Learned estimates of DFT results for materials that may not exist (not calculations).

## Sr2(SO4)(OH)2 (C2/c), H vacancy, in the growth that favours it most
ML-r2SCAN with HSE06 band edges results
remark: further charges may be stable
formation energy in the -1 charge state with the Fermi level at the valence band maximum: 3.89 eV

## SrGaTaO$_{5}$ (C2/c), Al atom occupying a Ga lattice site ($\mathrm{Al_{Ga}}$), at the chemical potential limit most favorable to the defect
ML-r2SCAN with HSE06 band edges results
remark: further charges may be stable
formation energy in the -1 charge state with the Fermi level at the valence band maximum: 5.65 eV

## BaAgScSe$_{3}$ (P2$_{1}$/m), C atom occupying a Se lattice site ($\mathrm{C_{Se}}$), at the chemical potential limit most favorable to the defect
ML-r2SCAN+rVV10 with HSE06 band edges results
remark: further charges may be stable
formation energy in the -1 charge state with the Fermi level at the valence band maximum: 5.02 eV

## La$_{3}$GaO$_{6}$ (Cmc2$_{1}$), H at an interstitial site ($\mathrm{H_{i}}$), at the chemical potential limit most favorable to the defect
ML-r2SCAN with HSE06 band edges results
remark: further charges may be stable
formation energy in the -1 charge state with the Fermi level at the valence band maximum: 4.87 eV

## BeAs$_{2}$ (C2/c), Si atom occupying an As lattice site ($\mathrm{Si_{As}}$), at the chemical potential limit most favorable to the defect
ML-r2SCAN with HSE06 band edges results
remark: further charges may be stable
formation energy in the -1 charge state with the Fermi level at the valence band maximum: 1.53 eV

## AgHg2BS4 (Pmn21), N on S's site, in the growth that favours it most
ML-r2SCAN with HSE06 band edges results
remark: further charges may be stable
formation energy in the -1 charge state with the Fermi level at the valence band maximum: 4.22 eV

## Ca$_{10}$Mg$_{5}$Si$_{6}$Ge$_{4}$O$_{35}$ (R3m), antisite Si on the Mg sublattice ($\mathrm{Si_{Mg}}$), at the chemical potential limit most favorable to the defect
ML-r2SCAN with HSE06 band edges results
remark: further charges may be stable
formation energy in the -1 charge state with the Fermi level at the valence band maximum: 9.41 eV

## Ag$_{2}$ZnSiTe$_{4}$ (I$\bar{4}$), N atom occupying a Te lattice site ($\mathrm{N_{Te}}$), at the chemical potential limit most favorable to the defect
ML-r2SCAN+rVV10 with HSE06 band edges results
remark: further charges may be stable
formation energy in the -1 charge state with the Fermi level at the valence band maximum: 3.84 eV